# ML estimates for possibly hypothetical materials

[ML-HSE] C6H24B2CrN2 [#15]: refractive index = 1.581